# Values estimated by a neural network for real and hypothetical materials

We ran ML-r²SCAN+rVV10 on C10H12InN6Se2PbS4 (P-1) and found that its estimated energy gap is 2.15 eV. When ScGaBr4 (C2/m) is calculated with ML-r²SCAN+rVV10, the estimated energy gap is 1.30 eV. We ran ML-r2SCAN meta-GGA on TiRu4SnBi2 (I4/mmm) and found that its estimated energy gap is 0.00 eV. We ran ML-r2SCAN meta-GGA on AlSe2 (P21/m) and found that its estimated energy gap is 0.77 eV. We ran ML-r²SCAN+rVV10 on AlH5C6OCl2 (P-1) and found that its estimated energy gap is 3.82 eV. We ran ML-r2SCAN meta-GGA on Zr3ZnN (Imma) and found that its estimated energy gap is 0.00 eV. We ran ML-r²SCAN+rVV10 on Ba3Pa2PuAs6 (C2/m) and found that its estimated energy gap is 0.00 eV. When Pb2CaNbO6 (C2/m) is calculated with ML-r2SCAN meta-GGA, the estimated energy gap is 0.00 eV.